At the ML-r²SCAN+rVV10 level, rhombohedral Ba2BiSbO6(01-12) on top of hexagonal CuS(0001), coincidence cell 2 (remark: this method failed a lab check) shows a work of separation of 0.99 J/m².